compound; functional; remark; work per unit area to separate the interface into two free surfaces [J/m^2]
Sn2S3(001) on a CuGaS2(110) substrate, coincidence cell 2; ML-r²SCAN+rVV10; this method failed a lab check; 0.31
Nb(110) on a CuNbO3(110) substrate; ML-r²SCAN+rVV10; this method failed a lab check; 2.99
RbTmS2(10-14) on an InSe(0001) (P63/mmc) substrate; ML-r²SCAN+rVV10; this method failed a lab check; 0.28
TiSi2(010) (Cmcm) on a KNbO3(010) substrate; ML-r²SCAN+rVV10; this method failed a lab check; 1.67
Sb2Se3(100) on a Na2HgO2(110) substrate, coincidence cell 2; ML-r²SCAN+rVV10; this method failed a lab check; 0.28
NiS(11-20) on a SnO2(100) substrate; ML-r²SCAN+rVV10; this method failed a lab check; 0.70
P3121 Te(10-10) on R3m Ga3PO7(11-20), fit 2; ML-r²SCAN+rVV10; this method failed a lab check; 0.83
P-421m BaS3(001) on R-3m Tl2O(0001); ML-r²SCAN+rVV10; this method failed a lab check; 0.30
XeIF7(110) on a LiAlGe(110) substrate, coincidence cell 2; ML-r²SCAN+rVV10; this method failed a lab check; 3.29
C2/m TaAs2(100) on P63mc ZnO(10-10); ML-r²SCAN+rVV10; this method failed a lab check; 1.54
CaPdF6(01-12) on a KI(100) substrate; ML-r²SCAN+rVV10; this method failed a lab check; 0.39
Na(100) on a ThS2(001) substrate, coincidence cell 2; ML-r²SCAN+rVV10; this method failed a lab check; 0.92
AgLaOS(001) on a LiAlSi(100) substrate, coincidence cell 2; ML-r²SCAN+rVV10; this method failed a lab check; 1.84
NiSi2(110) on a LiZnN(110) substrate; ML-r²SCAN+rVV10; this method failed a lab check; 1.81
MoSi2(001) on a RbCl(100) substrate; ML-r²SCAN+rVV10; this method failed a lab check; 0.31
LaZn(111) on an As2Te3(001) substrate; ML-r²SCAN+rVV10; this method failed a lab check; 2.74
V2O5(001) on a ZnSnF6(01-12) substrate; ML-r²SCAN+rVV10; this method failed a lab check; 0.24
LiF(100) on a TmOI(001) substrate; ML-r²SCAN+rVV10; this method failed a lab check; 0.20
MgAl2O4(110) on a CaTiO3(001) substrate; ML-r²SCAN+rVV10; this method failed a lab check; 2.50
Na(100) on a Li2CN2(101) substrate; ML-r²SCAN+rVV10; this method failed a lab check; 0.22
Li2Se(110) on a Bi4Se3(0001) substrate; ML-r²SCAN+rVV10; this method failed a lab check; 0.32
YSb(100) on a Si(110) substrate, coincidence cell 2; ML-r²SCAN+rVV10; this method failed a lab check; 1.20
FeCo(110) on a hexagonal NbN(10-11) substrate; ML-r²SCAN+rVV10; this method failed a lab check; 4.05
CaPtF6(01-12) on a Cr3C2(001) substrate; ML-r²SCAN+rVV10; this method failed a lab check; 3.17
cubic BN(110) on an Ag2ZnSnS4(001) substrate; ML-r²SCAN+rVV10; this method failed a lab check; 0.41
BeF2(10-11) on a CuGaSe2(101) substrate; ML-r²SCAN+rVV10; this method failed a lab check; 0.49
hexagonal MoTe2(0001) on a Li2ZrF6(10-10) substrate; ML-r²SCAN+rVV10; this method failed a lab check; 0.21
MgSiN2(010) on a BaHI(001) substrate; ML-r²SCAN+rVV10; this method failed a lab check; 0.31
SnSe2(0001) on a LaMg2(111) substrate; ML-r²SCAN+rVV10; this method failed a lab check; 3.18
Cr(100) on a HfGeTe4(010) substrate; ML-r²SCAN+rVV10; this method failed a lab check; 1.35
Ti2GaN(0001) on an AgAlSe2(101) substrate; ML-r²SCAN+rVV10; this method failed a lab check; 2.61
Pm-3m FeNi3(111) on I-42d AgAlTe2(110); ML-r²SCAN+rVV10; this method failed a lab check; 1.76